Estimated by a model fitted to DFT

According to ML-estimated HSE, a tin–arsenic defect pair (Sn(O)–As(Sn)) in rutile tin dioxide (P4_2/mnm) (remark: shallow levels aren't counted) has an E_CBM - E(−1/+1) of 0.2 eV.
At the ML-HSE level, a palladium–gold defect pair (Pd(Si)–Au(Si)) in silicon shows a pair binding energy for E_F at the CBM (energy cost of separating the pair) of 1.37 eV.
According to estimated HSE, Fe on Zn's site next to interstitial Zn in wurtzite ZnO (P63mc) has a pair binding energy for E_F at the VBM (energy cost of separating the pair) of -0.76 eV.
At the estimated HSE level, a vacancy of Si next to interstitial K in 3C-SiC (F-43m) (remark: shallow levels aren't counted) shows an E(0/+1) - E_VBM of 0.44 eV.
At the ML-HSE level, niobium interstitial migration in ordered crystalline IGZO (charge state +1) shows a migration barrier of 1.01 eV.
According to ML-predicted HSE, a nickel–nitrogen defect pair (Ni(i)–N(O)) in polar orthorhombic hafnium oxide (Pca2_1) has a pair binding energy for (N(O)-Ni(i))[−3] formed from N(O)[−1] + Ni(i)[−2] (energy cost of separating the pair) of 0.07 eV.
At the surrogate HSE level, a nitrogen–fluorine defect pair (N(i)–F(O)) in monoclinic zirconia (remark: shallow levels aren't counted) shows an E(+2/+3) - E_VBM of 1.85 eV.
According to surrogate HSE, a chromium–antimony defect pair (Cr(i)–Sb(In)) in c-indium oxide has a pair binding energy for (Sb(In)-Cr(i))[+3] formed from Sb(In)[+2] + Cr(i)[+1] (energy cost of separating the pair) of -0.72 eV.